Formula	Space group	Method	Electron polaron binding [meV]
Cd$_{3}$Ag$_{6}$Sn$_{2}$GeSe$_{12}$	P2$_{1}$/c	ML-DFT (r2SCAN)	6